Calculated results with some random noise added

| Crystal | Case | Functional | Remark | Result |
|---|---|---|---|---|
| monoclinic HfO2 | interstitial Cr atoms in the +3 charge state, unpaired electrons: 3 | approximate r2SCAN | - | hopping barrier for long-range diffusion (along [1 0 1]) 2.46 eV |
| Al2O3 | +3 state of F(O) diffusing via V(O), corundum | approximate HSE06 | The guest and the vacancy have formal charges of one sign, so they may repel, and be kept together only by the definition | migration barrier (in all three dimensions) 1.37 eV |